Machine-learning estimates, not calculations

Crystal & Method & Remark & W$_{sep}$ [J/m^2] \\
\hline
P-6m2 WC(11-20) on Pm-3m Ti3InN(100) & ML-predicted r2SCAN+rVV10 & - & 4.3 \\
tetragonal MnAl(001)/hexagonal MoP(0001) interface & ML-predicted r2SCAN+rVV10 & - & 4.7 \\
cubic V(100)/orthorhombic FeB(110) interface & ML-predicted r2SCAN+rVV10 & - & 5.1 \\
Fm-3m CaS(100) on I-42d ZnSnAs2(110) & ML-predicted r2SCAN+rVV10 & - & 0.6 \\
cubic AlP(110)/tetragonal RbAgO(110) interface & ML-predicted r2SCAN+rVV10 & - & 0.5 \\
tetragonal TaP(001)/tetragonal Zr$_{2}$Si(101) interface & ML-predicted r2SCAN+rVV10 & - & 4.4 \\
hexagonal Pt$_{2}$B(10-10)/trigonal ZrTe$_{2}$(0001) interface & ML-predicted r2SCAN+rVV10 & - & 0.9 \\
cubic TmAu(111)/cubic LiTl(110) interface & ML-predicted r2SCAN+rVV10 & - & 1.6 \\
I-42d AgGaTe2(101) on P63/mmc MoTe2(0001) & ML-predicted r2SCAN+rVV10 & - & 0.2 \\
Pm-3m LaPb3(110) on Fd-3m Ti2C(110) & ML-predicted r2SCAN+rVV10 & - & 2.7 \\
Sr(111) on LaInO3(010) (orthorhombic perovskite structure) & ML-predicted r2SCAN+rVV10 & this method failed a lab check: a work of adhesion's change between two substrates & 3.1 \\
cubic ScAl$_{3}$(111)/hexagonal Na$_{3}$P(10-10) interface & ML-predicted r2SCAN+rVV10 & this method failed a lab check: work of separation & 0.7 \\
monoclinic TiO(20-1)/tetragonal MgH$_{2}$(110) interface & ML-predicted r2SCAN+rVV10 & this method failed a lab check: work of separation & 1 \\
I4/mmm In(001) on F-43m CdS(110) & ML-predicted r2SCAN+rVV10 & this method failed a lab check: work of separation & 0.5 \\
P6/mmm AlB2(0001) on R-3c LaAlO3(10-14) & ML-predicted r2SCAN+rVV10 & this method failed a lab check: work of separation & 1.7 \\
hexagonal Cr$_{2}$AlC(0001)/cubic GaSb(110) interface & ML-predicted r2SCAN+rVV10 & this method failed a lab check: work of separation & 2.8 \\
TaN(11-20) (P-6m2)/orthorhombic CsS(010) interface & ML-predicted r2SCAN+rVV10 & this method failed a lab check: work of separation & 1.3 \\
hexagonal V$_{2}$GaC(0001)/tetragonal RbAgO(110) interface & ML-predicted r2SCAN+rVV10 & this method failed a lab check: work of separation & 3.1 \\
C2/m Pt3Si(10-1) on Cmcm YSi(001) & ML-predicted r2SCAN+rVV10 & - & 3.3 \\
tetragonal MoO$_{2}$(001)/tetragonal ZnF$_{2}$(100) interface & ML-predicted r2SCAN+rVV10 & this method failed a lab check: work of separation & 1.2 \\
Pn-3m SiC2N4(100) on Fm-3m LiI(100) & ML-predicted r2SCAN+rVV10 & - & 0.3 \\
orthorhombic BiTi$_{8}$O$_{7}$(010)/cubic Pd(100) interface & ML-predicted r2SCAN+rVV10 & - & 3.3 \\
cubic CuI(110)/tetragonal Ba$_{2}$CaWO$_{6}$(110) interface & ML-predicted r2SCAN+rVV10 & - & 0.5 \\
K(110) on Al-ended Ti2AlN(0001) (211 MAX structure) & ML-predicted r2SCAN+rVV10 & this method has passed no lab check, and failed one on pairs that react & 0.8 \\
tetragonal HfO$_{2}$(100)/monoclinic BiVO$_{4}$(010) interface & ML-predicted r2SCAN+rVV10 & - & 1.1 \\
orthorhombic Cu$_{2}$GeTe$_{3}$(010)/cubic RuAl(100) interface & ML-predicted r2SCAN+rVV10 & - & 3 \\
P63/mmc Sm(0001) on P4/ncc Sr3SiO5(101) & ML-predicted r2SCAN+rVV10 & this method failed a lab check: work of separation & 1.7 \\
I4/mmm Bi2O2Se(112) on P4/nmm BiOCl(001) & ML-predicted r2SCAN+rVV10 & - & 0.3 \\
film of W(110) on B-terminated aluminium diboride-type TaB$_{2}$(0001) & ML-predicted r2SCAN+rVV10 & this method has passed no lab check, and failed one on pairs that react & 5 \\
tetragonal TiAl$_{3}$(001)/trigonal SiTe$_{2}$(01-11) interface & ML-predicted r2SCAN+rVV10 & - & 2.4 \\
Cmcm HfGe2(010) on I-43d Bi4Si3O12(100) & ML-predicted r2SCAN+rVV10 & this method failed a lab check: work of separation & 2 \\
Fm-3m AcH2(110) on P4132 Ta3Al2C(110) & ML-predicted r2SCAN+rVV10 & - & 2 \\